Machine-learning estimates, not calculations

cadmium(II) telluride, Sn–Cl complex (SnCd–ClTe) by ML-estimated HSE => pair binding energy for neutral defects (energy released on pairing) 0.67 eV
HfO2 (Pca21), La on Hf's site next to interstitial O by ML-predicted HSE (remark: shallow levels aren't counted) => transition level (+1/-1) above E_v 1.2 eV
2H-WSe2 (P63/mmc), interstitial Cr next to interstitial O by estimated HSE => pair binding energy for (Cr_i–O_i)^{+2} from Cr_i^{+2} + O_i^{0} (energy released on pairing) 0.4 eV
silicon(IV) oxide (P3_221), diffusion of interstitial F, α-quartz, +1 charge state by ML-HSE => migration barrier 1.91 eV
gallium monophosphide, Li–Be complex (LiGa–BeGa) by surrogate HSE => pair binding energy for (Be_Ga–Li_Ga)^{-1} from Be_Ga^{-1} + Li_Ga^{0} (energy released on pairing) 0.24 eV
3C-SiC (F-43m), N on Si's site next to P on Si's site by estimated HSE (remark: shallow levels aren't counted) => donor level (+1/0) above E_v 1.91 eV
aluminium nitride, Te–O complex (TeN–ON) by ML-predicted HSE => pair binding energy for neutral defects (energy released on pairing) 1.87 eV
elemental silicon, Cu–Cr complex (Cu_i–Cr_i) by ML-HSE => pair binding energy for (Cr_i–Cu_i)^{0} from Cr_i^{0} + Cu_i^{0} (energy released on pairing) 0.66 eV
alpha-aluminium oxide (R-3c), W–N complex (WAl–NO) by ML-predicted HSE (remark: shallow levels aren't counted) => triple acceptor level (-2/-3) above E_v 7.96 eV
yttrium(III) oxide (Ia-3), diffusion of interstitial S, bixbyite, neutral by ML-predicted r²SCAN => migration barrier 1.29 eV
hexagonal lanthanum(III) oxide, Ni–Hf complex (Ni_i–Hf_La) by ML-estimated HSE => pair binding energy for (Hf_La–Ni_i)^{-1} from Hf_La^{-1} + Ni_i^{0} (energy released on pairing) 0.74 eV
zinc monoselenide, diffusion of interstitial As, +3 charge state by ML-predicted HSE => migration barrier 1.04 eV
germanium, Ti–Pd complex (TiGe–PdGe) by ML-predicted HSE => pair binding energy for Fermi level at the valence band maximum (energy released on pairing) 0.37 eV
monoclinic ZrO2 (P21/c), Li on Zr's site next to Zn on Zr's site by estimated HSE => pair binding energy for Fermi level at the conduction band minimum (energy released on pairing) -0.8 eV
2H-MoS2 (P63/mmc), Ta on Mo's site next to Te on S's site by surrogate HSE => pair binding energy for neutral defects (energy released on pairing) 0.23 eV
zinc monoxide, diffusion of Zn-site Ti via Zn vacancies, neutral by ML-predicted r²SCAN => migration barrier 1.4 eV
carbon (Fd-3m), Fe–Ge complex (Fe_i–Ge_C) by ML-predicted HSE => pair binding energy for (Ge_C–Fe_i)^{0} from Ge_C^{0} + Fe_i^{0} (energy released on pairing) 0.32 eV
zincblende SiGe, Sb–F complex (SbSi–FGe), chemically ordered alloy by ML-estimated HSE => pair binding energy for (F_Ge–Sb_Si)^{0} from F_Ge^{-1} + Sb_Si^{+1} (energy released on pairing) 1.65 eV
titanium(IV) oxide (I4_1/amd), diffusion of interstitial Si, anatase, +2 charge state by ML-estimated HSE => migration barrier 1.34 eV
rutile tin(IV) oxide (P4_2/mnm), vacancy–Te complex (VSn–TeO) by ML-HSE (remark: shallow levels aren't counted) => double donor level (+2/+1) below E_c 1.1 eV
gallium mononitride, Ga–Sr complex (Ga_i–Sr_Ga) by ML-predicted HSE (remark: shallow levels aren't counted) => transition level (+2/0) above E_v 2.92 eV
β-Si3N4 (P63/m), Se on N's site next to Te on N's site by ML-predicted HSE (remark: shallow levels aren't counted) => transition level (0/-2) above E_v 5.09 eV
cuprite (dicopper oxide), Ti–Na complex (TiCu–NaCu) by ML-estimated HSE => pair binding energy for Fermi level in the middle of the gap (energy released on pairing) 0.21 eV
germanium oxide (P4_2/mnm), diffusion of interstitial Co, rutile, +3 charge state by estimated r²SCAN => migration barrier 2.13 eV